{"formula": "Ca2Zr3O8", "sg": "C2/m", "case": "temp. 300 K", "xc": "ML-r2SCAN meta-GGA", "lattice thermal diffusivity [mm²/s]": 2.9}